Learned estimates of DFT results (not calculations):

[ML-r2SCAN meta-GGA] Th2PbC (0001) (No. 194): surface energy = 1.14 J/m^2
[ML-r2SCAN meta-GGA] Dy2ZnGa3 (Cm), (001) surface: surface energy = 1.22 J/m^2
[ML-r2SCAN meta-GGA] In6Au (010) (No. 63): surface energy = 0.38 J/m^2
[ML-DFT-LDA] Y4ZnC2Bi (11-20) (No. 187): surface energy = 1.13 J/m^2
[ML-r2SCAN+U] iron(III) arsenate (001) (No. 14): surface energy = 0.65 J/m^2
[ML-r2SCAN meta-GGA] Zr4TlN2 (001) (No. 60): surface energy = 1.72 J/m^2
[ML-DFT (PBEsol)] LaRuSiH (P4/nmm), (112) surface: surface energy = 1.42 J/m^2
[ML-r2SCAN meta-GGA] HfTi12Sn3O32 (010) (No. 5): surface energy = 1.24 J/m^2
[ML-r2SCAN meta-GGA] magnesium ditelluride (210) (No. 205): surface energy = 0.40 J/m^2
[ML-r2SCAN meta-GGA] LaRh6Si4 (20-21) (No. 187): surface energy = 1.93 J/m^2
[ML-r2SCAN meta-GGA] Hf9C8O2 (0001) (No. 166): surface energy = 0.13 J/m^2
[ML-r2SCAN meta-GGA] LiGaGe (100) (No. 216): surface energy = 0.96 J/m^2